Sr20Ag33 (Immm), Ag and Sr on each other's sites, charge: 0 / ML-r2SCAN meta-GGA / formation energy of a pair of neighbouring anti-site defects 1.51 eV
La4GeSb2Se (P2/m), Sb/Ge site exchange, charge: 0 / ML-r2SCAN+rVV10 / formation energy of a pair of neighbouring anti-site defects -0.06 eV
NiPdF4 (I4/mcm), Ni and Pd on each other's sites, charge: 0 / ML-r2SCAN meta-GGA / formation energy of a pair of neighbouring anti-site defects 1.10 eV
WNiO4 (P2/c), W/Ni site exchange, charge: 0 / ML-r2SCAN+U / formation energy of a pair of neighbouring anti-site defects 4.12 eV